A fitted model's guesses for materials that may not exist (not first-principles results)

Calculations on amorphous As44Ga10Sb17Se5Te24 with ML-r2SCAN+D3 (remark: a learned potential made the glass) yield a predicted bandgap without tail states of 1.13 eV.

With ML-RPBE, we obtain for the (101) surface plane of orthorhombic AgZr4YAs5P (Cmmm) a RPBE adsorption energy of H of 0.06 eV.

With ML-r2SCAN+rVV10, we obtain for amorphous La70Si19Hf6Al5 oxide (remark: a learned potential made the glass) an elastic modulus (E) of 83 GPa.

Calculations on orthorhombic RuCs5O4F2 (Amm2) with ML-r2SCAN+rVV10 yield an E_form of -1.96 eV per atom.

Calculations on amorphous Hf0.96Al0.04OxNy (N/(N+O) = 0.33) with ML-DFT-r2SCAN (remark: a learned potential made the glass) yield a total dielectric constant (electronic + ionic) of 22.9.

Calculations on MgPSb4 (Pnma) with ML-TASK yield a predicted electronic band gap of 0.22 eV.

With ML-DFT-r2SCAN, we obtain for the (111) surface plane of orthorhombic BaSr2C2O6F2 (Cmcm) (from the bulk band edges) an ionisation energy of 5.92 eV.

Calculations on monoclinic In4Au11CaPd20Ti4 (P2/m) with ML-DFT-r2SCAN yield a bulk modulus of 156 GPa.

Calculations on trigonal Sr6N3Br2F (P-3m1) with ML-DFT-r2SCAN yield a hole mass of 14.6 m0.

With ML-r2SCAN with HSE06 band edges, we obtain for a missing As atom in hexagonal Sr4Li4Sb3As (P6_3/mmc) (remark: further charges may be stable) a (0/+) donor level above the valence band of 1.38 eV.

Calculations on monoclinic Ni16ReLa7Rb24O48 (Cm) with ML-DFT-r2SCAN yield a predicted electronic band gap of 0.53 eV.

Calculations on rhombohedral AuRb8I4Cl3 (R-3m) with ML-r2SCAN+rVV10 yield an E_form of -1.72 eV per atom.

With ML-DFT-r2SCAN, we obtain for largely disordered Ni3Hf deposited on a-ZrO2 (remark: a learned potential made the glass; this method failed a lab check) an eWF of 3.82 eV.

Calculations on amorphous Si0.81Zr0.09Al0.06Mg0.04OxNy (N/(N+O) = 0.28) with ML-r2SCAN+rVV10 (remark: a learned potential made the glass) yield an elastic modulus (E) of 116 GPa.

Calculations on orthorhombic NiLiCs2O4 (Cmc2_1) with ML-r2SCAN+U yield a hole mass of 13.2 m0.

With ML-DFT-PBEsol, we obtain for rhombohedral Eu3Sc4Ni2Ge3Pt (R3m) an intrinsic resistivity at 300 K of 96 μΩ·cm.

With ML-DFT-r2SCAN, we obtain for the (11-23) surface plane of rhombohedral Hf7Ca2O16 (R-3) an ionisation energy of 6.67 eV.

Calculations on HfTa2W4 (R3) with ML-DFT-PBEsol yield an elastic shear modulus of 86 GPa.

With ML-DFT-r2SCAN, we obtain for Zr6TaV2C12 (Pmc21) an elastic shear modulus of 158 GPa.

Calculations on the (010) surface plane of orthorhombic ZrWV (Fmm2) with ML-DFT-r2SCAN yield a surface formation energy of 2.34 J/m2.

With ML-r2SCAN+rVV10, we obtain for amorphous Sb19S47Se34 (remark: a learned potential made the glass) a mass density ρ_m of 3.78 g/cm3.

With ML-HSE06 with spin–orbit coupling, we obtain for InGaP (81.25% In)/In0.6875Al0.3125As0.5P0.5, pseudomorphic on InP(001) (remark: this method failed a lab check) a valence-band edge of In0.8125Ga0.1875P above that of In0.6875Al0.3125As0.5P0.5 of -0.04 eV.

With ML-DFT-HSE06, we obtain for a N atom occupying a S lattice site in monoclinic BaS2 (C2/c) (remark: further charges may be stable) a (-/0) acceptor level above the valence band of 1.94 eV.

With ML-DFT-r2SCAN, we obtain for amorphous Ta0.38Y0.37Si0.25O2.005 (remark: a learned potential made the glass) a ΔE_form of -3.26 eV per atom.